Learned estimates of DFT results (not calculations)

Crystal  Symmetry  Functional  Result
ZnW$_{4}$  P4/nbm  ML-r2SCAN+rVV10  plasma frequency 4.12 eV
Rh$_{3}$Zn$_{5}$  Cmmm  ML-r²SCAN  plasma frequency 4.66 eV
MgCu$_{2}$Co  Pnma  ML-r²SCAN  ħω_p (r²SCAN) 3.61 eV
MgIr$_{3}$V  P$\bar{6}$2m  ML-r²SCAN  plasma frequency 3.66 eV
YRu$_{4}$Si$_{2}$  P4$_{2}$/mnm  ML-r²SCAN  plasma frequency 3.29 eV
SrIrSn  Pnma  ML-r²SCAN  plasma frequency 3.48 eV
LaAgAuSi$_{2}$  I$\bar{4}$m2  ML-r²SCAN  plasma frequency 4.59 eV
Li$_{3}$Ca$_{7}$Cu$_{11}$Si  C2/m  ML-r²SCAN  plasma frequency 3.32 eV